Ba2CuAuP2 (#187) by ML-r²SCAN+rVV10 → estimated band gap 0.00 eV
TaNb2Ru (#123) by ML-r2SCAN → estimated band gap 0.00 eV
MoSc2O6 (#92) by ML-r²SCAN+U → estimated band gap 2.80 eV
La3InSe6 (#58) by ML-r2SCAN → estimated band gap 0.94 eV
La3GaZn8 (#167) by ML-r2SCAN → estimated band gap 0.00 eV
Sc6CuSe2 (P-62m) by ML-r2SCAN → estimated band gap 0.00 eV
LiIn2B4Ir4Rh3 (#156) by ML-r2SCAN → estimated band gap 0.00 eV
BaAs2VO5 (#19) by ML-r2SCAN → estimated band gap 1.68 eV
ScNi7 (#225) by ML-r2SCAN → estimated band gap 0.00 eV
Tm3Al7Ge2B (#189) by ML-r2SCAN (remark: 4f levels left out) → estimated band gap 0.00 eV
Hf2TiIn2NiS6 (#71) by ML-r²SCAN+rVV10 → estimated band gap 0.00 eV
Ba7YH12SeF3 (P-6) by ML-r2SCAN → estimated band gap 3.38 eV
Mg7AlOF15 (#25) by ML-r²SCAN+rVV10 → estimated band gap 5.57 eV
Zr6B5 (#83) by ML-r2SCAN → estimated band gap 0.00 eV
Ca2La2CuBi3 (#216) by ML-r²SCAN+rVV10 → estimated band gap 0.00 eV
Y5Sn2Sb2 (#64) by ML-r²SCAN+rVV10 → estimated band gap 0.00 eV